Machine-learning estimates, not calculations

Q: What does ML-predicted HSE06 give for Mg on In's site next to Si on Ga's site in InGaZnO4 in P2/m (an ordered alloy)?
A: The complex binding energy for total charge 0 is 0.36 eV.

Task: estimate the estimated HSE06 result for As on C's site next to interstitial vanadium (V, which isn't a vacancy) in C in Fd-3m.
Answer: pair binding energy (neutral pair from neutral constituents, isolated defects minus complex) 3.29 eV

Task: estimate the ML-estimated HSE06 result for S in place of one Ge atom next to a C_i interstitial in diamond-cubic Ge.
Answer: complex binding energy with E_F at mid-gap 2.07 eV

Task: estimate the ML-estimated HSE06 result for the F_O substitutional defect and interstitial Co on neighbouring sites in bixbyite Sc2O3.
Answer: binding energy (positive if they attract) (F_O(+1) + Co_i(0) → F_O–Co_i(+1)) 0.21 eV